In place of calculations or measurements, all entries below give a machine-learned model's estimate of what the named method would yield. Some random noise has been added.

The entry for interstitial Ag located at the Ge(110)/Zr5Si3 boundary (remark: an idealized interface) records the ML-r2SCAN segregation energy (final minus initial energy as the dopant leaves the semiconductor interior for the best interface site) as -2.1 eV.
Using ML-HSE06, we find that the binding energy (drop in energy from two distant neutral defects to one neutral pair) for As occupying one Mo site next to the Ti-on-Mo substitution in bulk 2H-MoS2 is about 0.3 eV.
Question: For the Cr_i defect at the interface of Nb6C5 on Si(111) (remark: an idealized interface), what is the interface segregation energy (referenced to the dopant inside the semiconductor, negative if the best interface site attracts it) in ML-r2SCAN? Answer: about -2.2 eV.
As for substitutional C placed at the VIr3-on-Si(111) interface (remark: an idealized interface), the segregation energy (best interface site versus semiconductor bulk, negative values favour pile-up) with ML-r2SCAN comes out at about -0.4 eV.
ML-HSE06 puts the pairwise binding energy for a single Ga vacancy with an empty Sb lattice site as its nearest neighbour in GaSb (F-43m) (remark: all defects neutral) at 1.8 eV.
ML-r2SCAN predicts the film-substrate work of separation (including relaxation, with the impurity remaining on the surface where it is more stable) for Cu(111) deposited over S at a coverage of 0.33 ML on B-ended aluminium diboride-type MgB2(10-14) (remark: not checked against measurements) to be 1.4 J/m².
For the Ti/SiGe(001) interface with the Co_i defect (remark: an idealized interface), ML-r2SCAN gives the segregation energy (energy change on moving the dopant from inside the semiconductor to its most stable interface site) as -2.86 eV.
We report the ML-r2SCAN+rVV10 relaxed work of adhesion for Al3Sc(111) in contact with rock salt-type ZrC(001) across an interface containing F at a coverage of 0.45 ML (remark: this method has passed no lab check, and failed one on pairs that react) as about 1.2 J/m².
Within the ML-r2SCAN approximation, the segregation energy (energy change on moving the dopant from inside the semiconductor to its most stable interface site) for the Ti2In5/SiGe(001) interface with In on a host lattice site (remark: an idealized interface) takes the value about -1.17 eV.
The value we adopt for the ML-r2SCAN segregation energy (dopant energy at the best interface site minus that inside the semiconductor) of Zr at an interstitial site at an interface site in the NiGe (MnP type)/SiGe(110) stack (remark: an idealized interface) is about -2.8 eV.
The table lists the ML-HSE06 binding energy (energy released when two neutral defects form a neutral pair) for a defect pair in zinc-blende ZnS with an extra Ni atom between lattice sites next to one C atom in place of a host S atom as 4.1 eV.
